Machine-learning estimates, not calculations

According to surrogate HSE06, one Ca atom in place of a host Al atom immediately neighbouring the Sr_Al substitutional defect in w-AlN has a complex binding energy with E_F at the valence band's top of 0.19 eV.